These calculated values have been blurred a little, so none is exact

When the V_{C}-Ge_{Si} associate in 4H-CSi is calculated with approximate HSE06, the transition level above valence band (+2/+1) is 1.64 eV.